According to ML-r2SCAN, the amorphous SiO2–ZrCr interface (remark: a learned potential made the glass; this method failed a lab check) has an effective work function (EWF) of 3.58 eV.

At the ML-r2SCAN level, the amorphous ZrO2–crystalline Tc3Ni interface (remark: a learned potential made the glass; this method failed a lab check) shows an effective work function (EWF) of 4.30 eV.

At the ML-r2SCAN level, the amorphous ZrO2–crystalline CuTc interface (remark: a learned potential made the glass; this method failed a lab check) shows an effective work function (EWF) of 4.18 eV.

According to ML-r2SCAN, the amorphous Al2O3–Ga3Hf interface (remark: a learned potential made the glass; this method failed a lab check) has an effective work function (EWF) of 4.02 eV.